Q: What does ML-r2SCAN meta-GGA give for Fr3O3Tc (space group P2_12_12)?
A: The ε(0) is 11.

Task: estimate the ML-PBE0 result for Ac2O7Si2 (space group C2/m).
Answer: ε(0) 10

Q: What does ML-r²SCAN+U give for C4CaMn3O12 (space group R32)?
A: The ε(0) is 11.

Task: estimate the ML-r2SCAN meta-GGA result for CaSrTa2O7 (space group Immm).
Answer: ε(0) 58

Task: estimate the ML-r²SCAN+rVV10 result for Be3MgTe4 (space group P-43m).
Answer: ε(0) 8

Q: What does ML-r2SCAN meta-GGA give for Ba8Ca4V3P3O33 (space group Cm)?
A: The ε(0) is 12.

Q: What does ML-r²SCANh give for AcO4Ta (space group C2/c)?
A: The ε(0) is 19.

Task: estimate the ML-r²SCAN and HSE06 result for As2CoFe6O18Te2 (space group P-1).
Answer: ε(0) 12

Task: estimate the ML-r2SCAN meta-GGA result for Mg3O8V2 (space group C2/c).
Answer: ε(0) 9

Task: estimate the ML-PBE0 result for Hf7Mg16O32Tc (space group C2/m).
Answer: ε(0) 11

Q: What does ML-HSEsol give for ordered Mg0.5Cd0.5Te (space group I-42d)?
A: The ε(0) is 8.

Q: What does ML-r2SCAN meta-GGA give for Rb2Se3Si (space group C2/m)?
A: The ε(0) is 7.